Surrogate-model predictions

{"compound": "hexagonal germanium dioxide", "system": "aluminum replacing germanium paired with lithium replacing germanium", "method": "ML-predicted DFT-HSE06", "remark": "shallow levels aren't counted", "transition level above valence band (-3/-4) [eV]": 4.63}
{"compound": "c-indium oxide", "system": "sulfur replacing oxygen paired with tungsten replacing indium", "method": "ML-DFT-HSE06", "remark": "shallow levels aren't counted", "transition level above valence band (+5/+3) [eV]": 0.76}
{"compound": "2H-molybdenum disulfide", "space_group": "No. 194", "system": "carbon at an interstitial site paired with oxygen at an interstitial site", "method": "ML-estimated DFT-HSE06", "remark": "shallow levels aren't counted", "transition level above valence band (+2/+1) [eV]": 0.51}
{"compound": "monoclinic hafnium oxide", "space_group": "No. 14", "system": "tellurium replacing oxygen paired with zirconium replacing hafnium", "method": "ML-estimated DFT-HSE06", "remark": "shallow levels aren't counted", "transition level above valence band (-1/-2) [eV]": 5.36}
{"compound": "Si2N2O", "space_group": "Cmc21", "system": "Al on Si's site next to interstitial K", "method": "ML-estimated DFT-HSE06", "remark": "shallow levels aren't counted", "transition level above valence band (0/-2) [eV]": 5.98}
{"compound": "monoclinic zirconia", "system": "gallium replacing zirconium paired with indium replacing zirconium", "method": "ML-estimated DFT-HSE06", "remark": "shallow levels aren't counted", "transition level above valence band (+1/0) [eV]": 0.42}
{"compound": "rock-salt magnesium oxide", "system": "iodine replacing oxygen paired with lithium replacing magnesium", "method": "surrogate DFT-HSE06", "remark": "shallow levels aren't counted", "transition level above valence band (+4/+2) [eV]": 0.31}
{"compound": "α-alumina", "space_group": "No. 167", "system": "yttrium replacing aluminum paired with hydrogen at an interstitial site", "method": "ML-DFT-HSE06", "remark": "shallow levels aren't counted", "transition level above valence band (+1/-1) [eV]": 5.42}